- Tl(0001) deposited on LaOCl(001): ML-r2SCAN+rVV10 with HSE06 band edges electron injection barrier 1.19 eV
- Ba2CoCuRh2 (Pmm2): ML-r2SCAN K_0 58 GPa
- monoclinic Na3LiCo4C8N16 (No. 11), (001)-oriented surface: ML-r2SCAN surface energy per unit area 0.38 J/m²
- orthorhombic Ba4Gd2Zn3S10 (No. 36): ML-HSE06 predicted E_g 2.66 eV
- ZnGe2F6 (P21/c), (010) surface: ML-r2SCAN+U surface energy per unit area 0.19 J/m²
- trigonal Sr6Np2US12 (No. 157): ML-r2SCAN and r2SCAN+rVV10 static relative permittivity 13.4
- In0.125Ga0.875As0.125Sb0.875/Ga0.5625In0.4375P heterojunction on a (001) In0.8125Al0.1875P substrate: ML-HSE06+SOC (remark: this method failed a lab check) conduction band lineup (In0.4375Ga0.5625P measured from In0.125Ga0.875As0.125Sb0.875) -0.11 eV
- monoclinic La2W3O12 (No. 15), lanthanum vacancy diffusion, ion charge: 3, path: the easiest: ML-HSE06 on a learned potential's paths diffusion energy barrier 1.78 eV
- Fm-3m VH2(110) on P63/mmc InGaO3(10-10): ML-r2SCAN+rVV10 with HSE06 band edges (remark: this method failed a lab check) electron injection barrier 0.17 eV
- Cd(0001) deposited on CaZrO3(001): ML-r2SCAN+rVV10 with HSE06 band edges electron injection barrier 1.79 eV
- trigonal SrMgAu2As2 (No. 164): ML-r2SCAN formation energy per atom -0.71 eV/atom
- monoclinic Hg3Zn2NpS6 (No. 12): ML-r2SCAN+rVV10 electron band mass 5.8 mₑ
- triclinic Sr2CaSn4Se2O15 (No. 2): ML-r2SCAN effective mass of holes 4.9 mₑ
- triclinic Al21In7Ge3N32 (No. 1): ML-r2SCAN+rVV10 electron band mass 0.30 mₑ
- cubic CaPd2In (No. 225): ML-r2SCAN, quasi-harmonic to first order direction-averaged linear expansion coefficient α_L(300 K) computed with the r2SCAN functional 22.9 ppm/K
- monoclinic LiNb3O8 (No. 14), Va_O[0] center, μ_O at the O-rich limit: ML-r2SCAN formation enthalpy 5.43 eV
- I41/amd CaCrO4(100) on I4/mmm Bi2O2Se(101): ML-r2SCAN+rVV10 with HSE06 band edges valence band lineup (CaCrO4 measured from Bi2O2Se) -3.11 eV
- ScSi–GaAs(110) interface: ML-r2SCAN areal energy density of the interface -0.26 J/m²
- orthorhombic Ba5V2O4S8 (No. 64): ML-r2SCAN formation energy per atom -2.22 eV/atom
- cubic Ta2Ru6C (No. 225), (111)-oriented surface: ML-RPBE N adsorption energy (RPBE) -0.90 eV
- monoclinic Ba3P2F4 (No. 13), (111)-oriented surface: ML-r2SCAN ionization potential (IP) 2.84 eV
- amorphous Ca0.42Ga0.19Si0.13S0.26: ML-r2SCAN+D3 (remark: a learned potential made the glass) predicted band gap (tail states excluded) 2.27 eV
- amorphous Sr0.14Sb0.2Te0.57Se0.09: ML-r2SCAN+rVV10 (remark: a learned potential made the glass) energy of formation from the elements -0.31 eV/atom
- cubic Zn4CoAs21Pd14 (No. 217), As and Pd on each other's sites, charge: 0: ML-r2SCAN defect formation energy E_form of a closely spaced antisite pair 1.57 eV
- tetragonal YAcO2Se (No. 99): ML-r2SCAN formation energy per atom -3.37 eV/atom
- amorphous C57B25N18 at 2.727 g/cm³: ML-r2SCAN+rVV10 (remark: a learned potential made the glass) Young's modulus of elasticity 399 GPa
- orthorhombic Cu2ZnSiS4 (No. 63), (100)-oriented surface: ML-r2SCAN ionization potential (IP) 5.23 eV
- cubic Ca3BiN(100) deposited on cubic Si(111), lattice match 3: ML-r2SCAN+rVV10 with HSE06 band edges valence band lineup (Ca3BiN measured from Si) 0.60 eV
- BeTiN2 (Pna21): ML-r2SCANh electronic part of the relative permittivity (ε_el) 6.56
- TiAl3 on Si(111), with segregated Li: ML-r2SCAN areal energy density of the interface 0.91 J/m²
- tetragonal Sr2ZrO4 (No. 95): ML-r2SCAN mean κ_lat at room temperature with no phonon–isotope scattering (r2SCAN phonon BTE) 3.6 W/m-K
- rhombohedral AgSbP2Te6 (No. 148): ML-r2SCAN+rVV10 formation energy per atom 0.04 eV/atom